Estimated by a model fitted to DFT

| Compound | Method | Remark | Work of separation [J/m^2] |
|---|---|---|---|
| I4/mcm Zr2Si(001) on C2/c BiO2(11-1) | surrogate r2SCAN+rVV10 | this method failed a lab check: work of separation | 6.27 |
| RbBr(100) on Ca₂Sn(100) | surrogate r2SCAN+rVV10 | - | 0.6 |
| LaNi₂(100) on KLaO₂(101̄4) | surrogate r2SCAN+rVV10 | this method failed a lab check: work of separation | 1.12 |
| ZrSi(001) on TiAl₃(112) | surrogate r2SCAN+rVV10 | - | 2.99 |
| PtSn₂(110) on BiFeO₃(112̄0) | surrogate r2SCAN+rVV10 | this method failed a lab check: work of separation | 0.97 |
| Bi(0001) on V₅Si₃(101) | surrogate r2SCAN+rVV10 | - | 1.76 |
| W₅Si₃(100) on NiB(111) | surrogate r2SCAN+rVV10 | - | 2.79 |
| TlAgTe(100) on Rb₂O(111) | surrogate r2SCAN+rVV10 | - | 0.76 |
| RbCaF₃(100) on PbF₄(001) | surrogate r2SCAN+rVV10 | - | 0.51 |
| cubic La(111) on TiC(100) | surrogate r2SCAN+rVV10 | - | 2.51 |
| MgPd(110) on BaS(100) | surrogate r2SCAN+rVV10 | this method failed a lab check: work of separation | 0.98 |
| tetragonal MoO₂(100) on Mo₅Si₃(101) | surrogate r2SCAN+rVV10 | - | 2.99 |
| TaGe₂(0001) on TiRu(110) | surrogate r2SCAN+rVV10 | - | 4.11 |
| PdCoO₂(011̄2) on RbN₃(100) | surrogate r2SCAN+rVV10 | this method failed a lab check: work of separation | 0.8 |
| YbPd(110) on MoN(101̄0) | surrogate r2SCAN+rVV10 | - | 2.56 |
| ZrRh₃(100) on AuBr(001) | surrogate r2SCAN+rVV10 | this method failed a lab check: work of separation | 1.36 |